Compound, Theory, Remark, Work of separation [J m-2]
tetragonal Pt2Si(112)/polar orthorhombic ZrO2(210) stack, ML-r²SCAN+rVV10, this method failed a lab check, 1.40
cubic NaCl(100)/cubic VN(100) stack, ML-r²SCAN+rVV10, this method failed a lab check, 0.48
face-centered cubic Rh(111)/tetragonal BaWO4(112) stack, ML-r²SCAN+rVV10, this method failed a lab check, 0.90
orthorhombic ZnAs(100)/hexagonal SrIn2P2(0001) stack, ML-r²SCAN+rVV10, this method failed a lab check, 1.36
tetragonal Ta2Si(101)/orthorhombic Ru2Si(100) stack, ML-r²SCAN+rVV10, this method failed a lab check, 5.68
orthorhombic LaInO3(100)/4H SiC(0001)A stack, ML-r²SCAN+rVV10, this method failed a lab check, 3.63
P63/m Si3N4(0001) on Pm-3m CuAu3(100), ML-r²SCAN+rVV10, this method failed a lab check, 2.31
"tetragonal BaMoO4(001)/orthorhombic SrCO3(100) stack, lattice match 3", ML-r²SCAN+rVV10, this method failed a lab check, 0.78
P-3m1 Ba5Ta4O15(0001) on Fd-3m MgAl2O4(111), ML-r²SCAN+rVV10, this method failed a lab check, 2.55
orthorhombic TiGe2(010)/monoclinic YNbO4(010) stack, ML-r²SCAN+rVV10, this method failed a lab check, 0.65
"SiO2(101) [I-42d]/cubic IrP3(110) stack, lattice match 2", ML-r²SCAN+rVV10, this method failed a lab check, 1.89
P63/mcm Ti5Si3(10-10) on I4/mmm La2O2Te(103), ML-r²SCAN+rVV10, this method failed a lab check, 1.83
hexagonal Be(10-10)/D8m W5Si3(101) stack, ML-r²SCAN+rVV10, this method failed a lab check, 3.71
orthorhombic Ge2ON2(110)/trigonal BaMg2P2(0001) stack, ML-r²SCAN+rVV10, this method failed a lab check, 1.85
cubic TbHg(100)/hexagonal MoP(10-10) stack, ML-r²SCAN+rVV10, this method failed a lab check, 3.71
"tetragonal Bi2O2Te(103)/rhombohedral Al2O3(0001) stack, lattice match 2", ML-r²SCAN+rVV10, this method failed a lab check, 1.22